# Surrogate-model predictions

crystal; symmetry; system; method; remark; result
trigonal GeO2; P3121, no. 152; N_O defect, in the growth that favours it most; ML-r²SCAN with HSE06 band edges; further charges may be stable; formation energy (EF = Eg/2) 3.01 eV
triclinic GdPSe3S; P-1, no. 2; N_Se defect, in the growth that favours it most; ML-r²SCAN+rVV10 with HSE06 band edges; further charges may be stable; formation energy (EF = Eg/2) 1.49 eV
tetragonal Cd3BeTe4; I-42m, no. 121; Cl_Te defect, in the growth that favours it most; ML-r²SCAN+rVV10 with HSE06 band edges; further charges may be stable; formation energy (EF = Eg/2) 1.13 eV
hexagonal CsCdBr3; P63/mmc, no. 194; O_i defect, in the growth that favours it most; ML-r²SCAN+rVV10 with HSE06 band edges; further charges may be stable; formation energy (EF = Eg/2) 2.19 eV
rhombohedral Sc2O3; R-3c, no. 167; H_i defect; an ML model of the study of a defect (r²SCAN, against HSE06's band edges); further charges may be stable; E_form (mid-gap Fermi level, growth conditions favoring the defect) 1.13 eV
ZnInAsS; R3m; As on S's site, in the growth that favours it most; ML-r²SCAN+rVV10 with HSE06 band edges; further charges may be stable; formation energy (EF = Eg/2) -0.19 eV
orthorhombic RbAlSeS; I212121, no. 24; Vac_Rb defect, in the growth that favours it most; ML-r²SCAN with HSE06 band edges; further charges may be stable; formation energy (EF = Eg/2) -0.16 eV
orthorhombic TlGeS2; Pnma, no. 62; Cl_S defect, in the growth that favours it most; ML-r²SCAN+rVV10 with HSE06 band edges; further charges may be stable; formation energy (EF = Eg/2) 0.50 eV
tetragonal SrGe2As2; P42mc, no. 105; Sr_i defect, in the growth that favours it most; ML-r²SCAN with HSE06 band edges; further charges may be stable; formation energy (EF = Eg/2) 3.33 eV
tetragonal Al2GeTe; I-42d, no. 122; F_Te defect; an ML model of the study of a defect (r²SCAN+rVV10, against HSE06's band edges); further charges may be stable; E_form (mid-gap Fermi level, growth conditions favoring the defect) 2.51 eV
monoclinic HfO2; P21/c, no. 14; Al_Hf defect; an ML model of the study of a defect (r²SCAN, against HSE06's band edges, with one trapped carrier's self-interaction removed); further charges may be stable; E_form (mid-gap Fermi level, growth conditions favoring the defect) 1.12 eV
rhombohedral HgAlAsS; R3m, no. 160; Vac_S defect, in the growth that favours it most; ML-r²SCAN with HSE06 band edges; further charges may be stable; formation energy (EF = Eg/2) 1.14 eV